Surrogate-model predictions

compound  functional  remark  result
Pb(100)/Ni$_2$B(211) interface  ML-predicted r²SCAN+rVV10  -  work per unit area to separate the interface into two free surfaces 2.2 J/m²
Co$_2$Si(001)/Pb(111) interface  ML-predicted r²SCAN+rVV10  -  work per unit area to separate the interface into two free surfaces 2.1 J/m²
Ca$_4$Sb$_2$O(001)/Ag$_2$SiO$_3$(001) interface  ML-predicted r²SCAN+rVV10  -  work per unit area to separate the interface into two free surfaces 1.5 J/m²
Fm-3m Cu(100) on Ibam SiS2(110)  ML-predicted r²SCAN+rVV10  this method failed a lab check: work of separation  work per unit area to separate the interface into two free surfaces 0.5 J/m²
SnSe$_2$(0001)/BaS$_3$(101) interface  ML-predicted r²SCAN+rVV10  -  work per unit area to separate the interface into two free surfaces 0.4 J/m²
Im-3m V(100) on R-3m CuInO2(01-12)  ML-predicted r²SCAN+rVV10  this method failed a lab check: work of separation  work per unit area to separate the interface into two free surfaces 3.1 J/m²
P-6m2 TaN(10-10) on Pm-3m HoRh(110)  ML-predicted r²SCAN+rVV10  -  work per unit area to separate the interface into two free surfaces 2.6 J/m²
Au(111)/TbHg(111) interface  ML-predicted r²SCAN+rVV10  -  work per unit area to separate the interface into two free surfaces 2.7 J/m²
TmIn$_3$(100)/Pd$_4$S(001) interface  ML-predicted r²SCAN+rVV10  -  work per unit area to separate the interface into two free surfaces 3.5 J/m²
Nb$_3$Sn(111)/In$_2$Si$_2$O$_7$(110) interface  ML-predicted r²SCAN+rVV10  this method failed a lab check: work of separation  work per unit area to separate the interface into two free surfaces 2.3 J/m²
P-6m2 TaN(11-20) on Cmcm SrSn(010)  ML-predicted r²SCAN+rVV10  -  work per unit area to separate the interface into two free surfaces 2.2 J/m²
Pnma Ru4Si3(001) on P63/mmc Mo2GaC(0001)  ML-predicted r²SCAN+rVV10  -  work per unit area to separate the interface into two free surfaces 5 J/m²
ErSb(100)/CaTi$_2$O$_4$(010) interface  ML-predicted r²SCAN+rVV10  -  work per unit area to separate the interface into two free surfaces 1.5 J/m²
P63/m Nb3Te4(10-10) on Fm-3m ScB12(110)  ML-predicted r²SCAN+rVV10  -  work per unit area to separate the interface into two free surfaces 2.4 J/m²
Fm-3m KBr(100) on Immm Na2PtO2(001)  ML-predicted r²SCAN+rVV10  -  work per unit area to separate the interface into two free surfaces 0.6 J/m²
Fd-3m YIr2(110) on C2/m CuAl(11-2)  ML-predicted r²SCAN+rVV10  -  work per unit area to separate the interface into two free surfaces 4.1 J/m²
Ag(111)/BiO$_2$(111) interface  ML-predicted r²SCAN+rVV10  this method failed a lab check: work of separation  work per unit area to separate the interface into two free surfaces 1.8 J/m²
Fm-3m Pb(100) on P63/mmc Ru(10-10)  ML-predicted r²SCAN+rVV10  -  work per unit area to separate the interface into two free surfaces 2.7 J/m²
cubic GeTe(110)/ScNiBi(110) interface  ML-predicted r²SCAN+rVV10  -  work per unit area to separate the interface into two free surfaces 1.7 J/m²
K(110) deposited on Li$_3$PO$_4$(010)  ML-predicted r²SCAN+rVV10  this method failed a lab check: a work of adhesion's change between two substrates  reversible work per unit area to separate the interface into two free surfaces 0.4 J/m²
WSe$_2$(0001)/InS(010) interface  ML-predicted r²SCAN+rVV10  -  work per unit area to separate the interface into two free surfaces 0.2 J/m²
Cr(110) deposited on O-terminated PtCoO$_2$(0001)  ML-predicted r²SCAN+rVV10  this method has passed no lab check, and failed one on pairs that react  reversible work per unit area to separate the interface into two free surfaces 4.6 J/m²
SrHg(100)/TiSi$_2$(001) (Fddd) interface  ML-predicted r²SCAN+rVV10  -  work per unit area to separate the interface into two free surfaces 1.6 J/m²
Rh(111)/Pd$_2$Si(0001) interface  ML-predicted r²SCAN+rVV10  -  work per unit area to separate the interface into two free surfaces 3.9 J/m²